Estimates, from a fitted model

compound | ML-estimated highest phonon frequency [THz]
Sr0.8924Ca0.0276O, 9.43
Lu0.99Eu0.01VO4, 27.0
La3MoBr3O6, 24.2
AlN0.8C0.2, 24.2
KTc2AsO5F10, 31.4
Al0.65Pd0.35, 9.45
Ru0.3Rh0.7, 7.27
CO3Sc, 44.4